Surrogate-model predictions

| Crystal | Case | Functional | Remark | Result |
|---|---|---|---|---|
| baddeleyite-type HfO2 | complex of the oxygen vacancy and an extra, interstitial potassium atom | ML-predicted HSE06 | shallow levels aren't counted | 0/-1 thermodynamic level (from VBM) 5.2 eV |
| 4H-SiC | nearest-neighbor pair of a Sc atom occupying a Si site and a Ca atom occupying a Si site | ML-predicted HSE06 | shallow levels aren't counted | +1/0 level relative to the VBM 0.21 eV |